{"formula": "Hf3ThO8", "sg": "Pnnm", "xc": "ML-r2SCAN", "C44 [GPa]": 80.9}
{"formula": "La3Y8LuCl4O16", "sg": "R-3c", "xc": "ML-r2SCAN shifted to the HSE06 gap", "α_dir(589 nm) [per μm]": 0.0}